Machine-learning estimates, not calculations

surrogate r²SCAN gives diffusion of interstitial arsenic in carbon [Fd-3m, #227] (diamond-cubic, charge state +3) a migration barrier of 4.04 eV.

ML-predicted HSE gives the hydrogen–molybdenum complex (H_i–Mo_Y) in C-type yttrium oxide a pair binding energy (Mo_Y^{+} + H_i^{+} → (Mo_Y–H_i)^{2+}, isolated defects minus complex) of 0.05 eV.

ML-estimated HSE gives Al on Ga's site next to Sn on Zn's site in InGaZnO4 [P2/m] (an ordered alloy) a pair binding energy (Al_Ga^{0} + Sn_Zn^{2+} → (Al_Ga–Sn_Zn)^{2+}, isolated defects minus complex) of 0.03 eV.

estimated HSE gives Mo on Ga's site next to N on O's site in β-Ga2O3 [C2/m] (remark: shallow levels aren't counted) a charge-state transition level (+/0) referenced to the VBM of 2.61 eV.

estimated HSE predicts that diffusion of interstitial cadmium in hafnium oxide [Pca21, #29] (polar orthorhombic, charge state +2) has a migration barrier of 1.66 eV.

ML-predicted r²SCAN predicts that diffusion of interstitial chromium in silicon carbide [F-43m, #216] (3C, charge state +2) has a migration barrier of 3.18 eV.

ML-predicted r²SCAN gives diffusion of interstitial hydrogen in zinc oxide [P63mc, #186] (wurtzite, charge state -1) a migration barrier of 1.04 eV.

ML-HSE gives the manganese–lutetium complex (MnGa–LuGa) in wurtzite gallium nitride a pair binding energy (E_F at the VBM, isolated defects minus complex) of 0.18 eV.

ML-estimated HSE predicts that diffusion of interstitial tungsten in gallium antimonide [F-43m, #216] (zinc-blende, charge state +1) has a migration barrier of 1.09 eV.

estimated HSE predicts that the tin–chlorine complex (SnZr–ClO) in monoclinic zirconia [P21/c, #14] (remark: shallow levels aren't counted) has a charge-state transition level (+/-) referenced to the VBM of 4.03 eV.

ML-HSE predicts that an interstitial vanadium atom next to sodium replacing silicon in alpha-quartz silica [P3221, #154] (remark: shallow levels aren't counted) has a charge-state transition level (2+/+) referenced to the VBM of 0.49 eV.

ML-predicted HSE predicts that the zirconium–sodium complex (ZrGe–NaGe) in argutite (germanium dioxide) has a pair binding energy (Na_Ge^{0} + Zr_Ge^{0} → (Na_Ge–Zr_Ge)^{0}, isolated defects minus complex) of 0.35 eV.

ML-HSE predicts that the lutetium–beryllium complex (LuGa–BeGa) in cubic gallium arsenide has a pair binding energy (neutral defects, isolated defects minus complex) of 0.1 eV.

estimated HSE gives the vacancy–sulfur complex (VMg–SO) in magnesium oxide [Fm-3m, #225] (remark: shallow levels aren't counted) a charge-state transition level (+/0) referenced to the VBM of 1.5 eV.

surrogate HSE gives the sodium–chromium complex (Na_i–Cr_i) in silicon-I a pair binding energy (E_F at the CBM, isolated defects minus complex) of 0.3 eV.

surrogate HSE predicts that the hydrogen–nickel complex (H_i–Ni_Mo) in 2H-molybdenum disulfide has a pair binding energy (neutral defects, isolated defects minus complex) of 1.42 eV.

ML-predicted HSE predicts that the nickel–tin complex (Ni_i–Sn_Cu) in cuprous oxide [Pn-3m, #224] has a pair binding energy (Sn_Cu^{+} + Ni_i^{0} → (Sn_Cu–Ni_i)^{+}, isolated defects minus complex) of 0.22 eV.

estimated r²SCAN predicts that iridium-vacancy-assisted migration of iridium-site scandium in iridium [Fm-3m, #225] (fcc) has a migration barrier of 2.38 eV.

ML-estimated HSE gives the lithium–zinc complex (Li_i–Zn_In) in cubic indium phosphide [F-43m, #216] a pair binding energy (Zn_In^{-} + Li_i^{+} → (Zn_In–Li_i)^{0}, isolated defects minus complex) of 0.45 eV.

ML-HSE gives the lanthanum–carbon complex (LaO–CLa) in hexagonal lanthanum oxide (remark: shallow levels aren't counted) a charge-state transition level (2-/3-) referenced to the VBM of 4.16 eV.

surrogate HSE gives W on Hf's site next to interstitial N in HfZrO4 [Pc] (an ordered alloy) (remark: shallow levels aren't counted) a charge-state transition level (0/-) referenced to the VBM of 3.92 eV.

estimated HSE predicts that the lithium–oxygen complex (Li_i–O_N) in hexagonal boron nitride has a pair binding energy (neutral defects, isolated defects minus complex) of 2.17 eV.

ML-HSE gives Mo on Zn's site next to interstitial Cr in ZnTe [F-43m] (remark: shallow levels aren't counted) a charge-state transition level (+/0) referenced to the VBM of 0.91 eV.

surrogate HSE predicts that the titanium–nitrogen complex (TiIn–NO) in bixbyite indium oxide [Ia-3, #206] has a pair binding energy (N_O^{3+} + Ti_In^{+} → (N_O–Ti_In)^{4+}, isolated defects minus complex) of -0.53 eV.

surrogate HSE predicts that Se on P's site next to Zr on Ga's site in zinc-blende GaP [F-43m] (remark: shallow levels aren't counted) has a charge-state transition level (2+/+) referenced to the VBM of 1.23 eV.

ML-predicted r²SCAN gives diffusion of interstitial germanium in tungsten diselenide [P63/mmc, #194] (bulk 2H, charge state 0) a migration barrier of 1.05 eV.

ML-estimated HSE gives calcium-vacancy-assisted migration of calcium-site tin in calcium fluoride [Fm-3m, #225] (fluorite-type, charge state 0) a migration barrier of 2.45 eV.

ML-estimated HSE gives the yttrium–tantalum complex (YW–TaW) in tungstenite (tungsten disulfide) [P63/mmc, #194] (remark: shallow levels aren't counted) a charge-state transition level (-/2-) referenced to the VBM of 0.82 eV.

ML-predicted HSE gives the nickel–lutetium complex (NiSi–LuHf) in hafnium silicate [I41/amd, #141] a pair binding energy (neutral defects, isolated defects minus complex) of 0.8 eV.

estimated HSE predicts that the hydrogen–lanthanum complex (H_i–La_Sn) in tetragonal rutile tin dioxide has a pair binding energy (La_Sn^{-} + H_i^{+} → (La_Sn–H_i)^{0}, isolated defects minus complex) of 0.79 eV.

ML-estimated HSE gives the indium–silver complex (InSn–AgSn) in α-tin monoxide a pair binding energy (Ag_Sn^{+} + In_Sn^{-} → (Ag_Sn–In_Sn)^{0}, isolated defects minus complex) of 0.36 eV.

estimated HSE gives the silicon–nitrogen complex (SiAl–NAs) in B3 aluminum arsenide a pair binding energy (N_As^{0} + Si_Al^{+} → (N_As–Si_Al)^{+}, isolated defects minus complex) of -0.12 eV.